Estimated by a model fitted to DFT

crystal & symmetry & system & method & migration barrier [eV] \\
\hline
AlAs & F-43m & Se migration by the vacancy mechanism, zinc-blende, on As's site, paired with a vacancy of As, charge -2 & ML-DFT-HSE06 & 2.93 \\
SiC & F-43m & Nb migration by the interstitial mechanism, 3C, charge +3 & ML-DFT-HSE06 & 2.44 \\
tetragonal ZrO₂ & P4₂/nmc & Be hopping between interstitial positions, tetragonal, doubly positive & ML-estimated DFT-r2SCAN & 1.22 \\